Q: What does ML-r2SCAN give for TiPtZnAl in F-43m?
A: The unscreened Drude plasma energy is 4.0 eV.